# Machine-learning estimates (not first-principles results)

Task: estimate the ML-r²SCAN+rVV10 with HSE06 band edges result for ZrN(100) deposited on RbYS2(0001), fit 2 (remark: this method failed a lab check).
Answer: n-SBH 2.56 eV

Q: What does ML-r²SCAN+rVV10 with HSE06 band edges give for TiW(100) [bcc (100)] deposited on Sb2TeSe2(0001) (remark: this method failed a lab check)?
A: The n-SBH is 0.00 eV.

Q: What does ML-r²SCAN+rVV10 with HSE06 band edges give for PaAs(100) deposited on RbIO3(11-20) (remark: this method failed a lab check)?
A: The n-SBH is 1.09 eV.

Task: estimate the ML-r²SCAN+rVV10 with HSE06 band edges result for Fe(100) deposited on cubic CdS(110) (remark: this method failed a lab check).
Answer: n-SBH 0.06 eV

Q: What does ML-r²SCAN+rVV10 with HSE06 band edges give for LaSb(100) deposited on AlPO4(0001) (remark: this method failed a lab check)?
A: The n-SBH is 2.87 eV.

Task: estimate the ML-r²SCAN+rVV10 with HSE06 band edges result for NbP(001) deposited on InAs(110) (remark: this method failed a lab check).
Answer: n-SBH -0.24 eV

Task: estimate the ML-r²SCAN+rVV10 with HSE06 band edges result for LiPd(0001) deposited on BaMg2Sb2(0001) (remark: this method failed a lab check).
Answer: n-SBH 0.45 eV

Task: estimate the ML-r²SCAN+rVV10 with HSE06 band edges result for Pd2Si(11-21) deposited on MgO(100) (remark: this method failed a lab check).
Answer: n-SBH 3.65 eV

Task: estimate the ML-r²SCAN+rVV10 with HSE06 band edges result for Ce(10-11) [P63/mmc] deposited on YTaO4(001) (remark: this method failed a lab check).
Answer: n-SBH 0.92 eV

Q: What does ML-r²SCAN+rVV10 with HSE06 band edges give for V3B4(001) deposited on GeSe(100), fit 2 (remark: this method failed a lab check)?
A: The n-SBH is 0.16 eV.

Task: estimate the ML-r²SCAN+rVV10 with HSE06 band edges result for BaPd(010) deposited on Zn2SnO4(010) [spinel (110)], fit 2 (remark: this method failed a lab check).
Answer: n-SBH 0.05 eV

Task: estimate the ML-r²SCAN+rVV10 with HSE06 band edges result for HfGe2(010) deposited on PbCl2(100) (remark: this method failed a lab check).
Answer: n-SBH 1.21 eV

Task: estimate the ML-r²SCAN+rVV10 with HSE06 band edges result for Fm-3m Ni(111) on R-3c LaAlO3(0001) (remark: this method failed a lab check).
Answer: n-SBH 1.47 eV

Q: What does ML-r²SCAN+rVV10 with HSE06 band edges give for P63/mmc La(0001) on P63mc CdS(11-20), fit 3 (remark: this method failed a lab check)?
A: The n-SBH is -0.09 eV.

Q: What does ML-r²SCAN+rVV10 with HSE06 band edges give for Nb5B6(010) deposited on SrBi2O4(100) (remark: this method failed a lab check)?
A: The n-SBH is 0.26 eV.

Task: estimate the ML-r²SCAN+rVV10 with HSE06 band edges result for tetragonal YSi2(103) deposited on orthorhombic perovskite BaTiO3(100) (remark: this method failed a lab check).
Answer: n-SBH 0.27 eV

Task: estimate the ML-r²SCAN+rVV10 with HSE06 band edges result for VH2(110) deposited on TaRuSb(110), fit 2 (remark: this method failed a lab check).
Answer: n-SBH 0.58 eV

Q: What does ML-r²SCAN+rVV10 with HSE06 band edges give for Ti(10-10) deposited on NdRhO3(001) (remark: this method failed a lab check; 4f levels left out)?
A: The n-SBH is 0.81 eV.

Q: What does ML-r²SCAN+rVV10 with HSE06 band edges give for Pm-3m BaNbO3(110) on P63/mmc MoTe2(0001) (remark: this method failed a lab check)?
A: The n-SBH is 0.08 eV.

Task: estimate the ML-r²SCAN+rVV10 with HSE06 band edges result for PtCoO2(01-12) deposited on YNbO4(010) (remark: this method failed a lab check).
Answer: n-SBH 1.41 eV

Q: What does ML-r²SCAN+rVV10 with HSE06 band edges give for Fm-3m AcH2(111) on F-43m GaAs(111)B, fit 2 (remark: this method failed a lab check)?
A: The n-SBH is 0.72 eV.

Task: estimate the ML-r²SCAN+rVV10 with HSE06 band edges result for Au(111) deposited on Ba5Nb4O15(0001) (remark: this method failed a lab check).
Answer: n-SBH 1.80 eV

Task: estimate the ML-r²SCAN+rVV10 with HSE06 band edges result for SrPd2(100) deposited on BAs(110) (remark: this method failed a lab check).
Answer: n-SBH 1.40 eV

Task: estimate the ML-r²SCAN+rVV10 with HSE06 band edges result for NiS(11-20) deposited on Nd2O2S(0001) (remark: this method failed a lab check; 4f levels left out).
Answer: n-SBH 2.40 eV

Q: What does ML-r²SCAN+rVV10 with HSE06 band edges give for V2AlC(0001) deposited on AgGaTe2(101) (remark: this method failed a lab check)?
A: The n-SBH is 0.57 eV.

Task: estimate the ML-r²SCAN+rVV10 with HSE06 band edges result for Cu15Si4(100) deposited on ZnPdF6(0001) (remark: this method failed a lab check).
Answer: n-SBH 0.58 eV

Q: What does ML-r²SCAN+rVV10 with HSE06 band edges give for hexagonal NbN(10-10) deposited on Ca3BiN(110) (remark: this method failed a lab check)?
A: The n-SBH is 1.16 eV.

Q: What does ML-r²SCAN+rVV10 with HSE06 band edges give for P6/mmm LaZn5(11-21) on F-43m BAs(100) (remark: this method failed a lab check)?
A: The n-SBH is 1.43 eV.

Task: estimate the ML-r²SCAN+rVV10 with HSE06 band edges result for Hf2S(0001) deposited on Si2N2O(010), fit 2 (remark: this method failed a lab check).
Answer: n-SBH 3.33 eV

Task: estimate the ML-r²SCAN+rVV10 with HSE06 band edges result for K(100) deposited on PbSe(100) (remark: this method failed a lab check).
Answer: n-SBH -0.72 eV

Task: estimate the ML-r²SCAN+rVV10 with HSE06 band edges result for YGe3(001) deposited on BaTe2(101) (remark: this method failed a lab check).
Answer: n-SBH 0.83 eV

Q: What does ML-r²SCAN+rVV10 with HSE06 band edges give for Fm-3m TiC(100) on I-43d Bi4Si3O12(100), fit 3 (remark: this method failed a lab check)?
A: The n-SBH is 2.31 eV.